Estimated by a model fitted to DFT

At the ML-estimated r²SCAN+rVV10 level, Pnma PdSi(011) on I4/m Ga2Te5(100) (remark: this method failed a lab check: work of separation) shows a work of separation of 0.85 J/m².
At the ML-estimated r²SCAN+rVV10 level, a film of technetium(0001) on tungsten disilicide (101) shows a work of separation of 4.32 J/m².
According to ML-estimated r²SCAN+rVV10, a film of TmAu(110) on silver gallium selenide (110) (remark: this method failed a lab check: work of separation) has a work of separation of 1.65 J/m².
At the ML-estimated r²SCAN+rVV10 level, a film of Ti5Al2C3(0001) on Ru2Si(001) shows a work of separation of 4.98 J/m².